# Estimates from a network trained on simulations for real and hypothetical materials

1. amorphous SiO2/HfO2 with an oxide layer of 50% Po and 50% Ta: ML-r²SCAN (remark: a learned potential made the glass; this method failed a lab check; the HfO2 is largely crystalline) threshold shift -0.803 V
2. amorphous SiO2/HfO2 with a mixed-oxide dipole layer (75% Gd, 25% Sc): ML-r²SCAN (remark: a learned potential made the glass; this method failed a lab check; the HfO2 is largely crystalline) threshold shift -0.380 V
3. amorphous SiO2/HfO2 with a mixed-oxide dipole layer (75% Th, 25% Cs): ML-r²SCAN (remark: a learned potential made the glass; this method failed a lab check; the HfO2 is largely crystalline) threshold shift -0.805 V
4. amorphous SiO2/HfO2 with an oxide layer of 75% Te and 25% Be: ML-r²SCAN (remark: a learned potential made the glass; this method failed a lab check; the HfO2 is largely crystalline) threshold shift -0.705 V
5. amorphous SiO2/HfO2 with an oxide layer of 75% Na and 25% In: ML-r²SCAN (remark: a learned potential made the glass; this method failed a lab check; the HfO2 is largely crystalline) threshold shift -1.331 V
6. amorphous SiO2/HfO2 with a mixed-oxide dipole layer (75% Ga, 25% Ho): ML-r²SCAN (remark: a learned potential made the glass; this method failed a lab check; the HfO2 is largely crystalline) threshold shift -0.020 V
7. amorphous SiO2/HfO2 with a mixed-oxide dipole layer (75% Cs, 25% Ti): ML-r²SCAN (remark: a learned potential made the glass; this method failed a lab check; the HfO2 is largely crystalline) threshold shift -1.722 V
8. amorphous SiO2/HfO2 with an oxide layer of 75% Ga and 25% Ce: ML-r²SCAN (remark: a learned potential made the glass; this method failed a lab check; the HfO2 is largely crystalline) threshold shift -0.109 V